Estimated by a model fitted to DFT

[estimated r²SCAN+rVV10] FeF₂ (001) grown on HfGeO₄ (001): ideal work of separation (W_sep) = 1.5 J/m2
[estimated r²SCAN+rVV10] Cu₂CdGeTe₄ (001) grown on CsPbCl₃ (100): ideal work of separation (W_sep) = 0.34 J/m2
[estimated r²SCAN+rVV10] ErMg (100) grown on TiW (111) [bcc (111)]: ideal work of separation (W_sep) = 3.52 J/m2
[estimated r²SCAN+rVV10] Fm-3m ScS(100) on Fm-3m LiBr(110) (remark: this method failed a lab check: work of separation): ideal work of separation (W_sep) = 0.39 J/m2
[estimated r²SCAN+rVV10] NdPt₂ (110) grown on RuO₂ (100): ideal work of separation (W_sep) = 3.4 J/m2
[estimated r²SCAN+rVV10] monoclinic Ga₂O₃ (100) grown on TiNiSn (100): ideal work of separation (W_sep) = 0.89 J/m2
[estimated r²SCAN+rVV10] Fd-3m La2Zr2O7(110) on R-3c LaAlO3(10-14): ideal work of separation (W_sep) = 1.15 J/m2
[estimated r²SCAN+rVV10] rhombohedral Al₂O₃ (011̄2) grown on K₂SnCl₆ (100): ideal work of separation (W_sep) = 0.42 J/m2
[estimated r²SCAN+rVV10] P212121 BaSiO3(001) on P-3m1 BaMg2As2(10-11): ideal work of separation (W_sep) = 0.59 J/m2
[estimated r²SCAN+rVV10] ScRh₃ (110) grown on hexagonal Co (101̄0): ideal work of separation (W_sep) = 4.46 J/m2
[estimated r²SCAN+rVV10] Pm-3n Nb3Pt(100) on P42/mnm MoO2(001): ideal work of separation (W_sep) = 3.88 J/m2
[estimated r²SCAN+rVV10] Mg (0001) grown on AgGaSe₂ (110) (remark: this method failed a lab check: work of separation): ideal work of separation (W_sep) = 0.92 J/m2
[estimated r²SCAN+rVV10] Pbcn FeAl3Si2(110) on Pmn21 Te2SO7(010) (remark: this method failed a lab check: work of separation): ideal work of separation (W_sep) = 0.62 J/m2
[estimated r²SCAN+rVV10] FeSi-structured CoSi (110)–Ni (111) interface (remark: this method has passed no lab check, and failed one on pairs that react): separation work = 3.9 J/m2
[estimated r²SCAN+rVV10] BaMoO₄ (001) grown on LaCuO₂ (011̄2): ideal work of separation (W_sep) = 0.67 J/m2
[estimated r²SCAN+rVV10] rhombohedral Ga₂O₃ (101̄1) grown on Bi₂MgO₆ (100): ideal work of separation (W_sep) = 1.36 J/m2
[estimated r²SCAN+rVV10] C49-structured HfSi₂ (111)–Ni (001) interface (remark: this method has passed no lab check, and failed one on pairs that react): separation work = 4.72 J/m2
[estimated r²SCAN+rVV10] LiZnP (110) grown on RuSb₂ (110): ideal work of separation (W_sep) = 0.69 J/m2
[estimated r²SCAN+rVV10] I4/mmm SnF4(001) on P-4m2 Si3Ge(210) [diamond structure (310)]: ideal work of separation (W_sep) = 1.4 J/m2
[estimated r²SCAN+rVV10] Pm-3m NdZn(110) on P21/m HfS3(001) (remark: this method failed a lab check: work of separation): ideal work of separation (W_sep) = 2.02 J/m2
[estimated r²SCAN+rVV10] Au (111) grown on P₂O₅ (100) (remark: this method failed a lab check: work of separation): ideal work of separation (W_sep) = 0.2 J/m2
[estimated r²SCAN+rVV10] Pd₂Si (0001) grown on Ar (111) (remark: this method failed a lab check: work of separation): ideal work of separation (W_sep) = 0.24 J/m2
[estimated r²SCAN+rVV10] ZnF₂ (100) grown on PrOI (001): ideal work of separation (W_sep) = 0.27 J/m2
[estimated r²SCAN+rVV10] C2/m Sr2Ru3O10(100) on Fm-3m Pt(100): ideal work of separation (W_sep) = 1.55 J/m2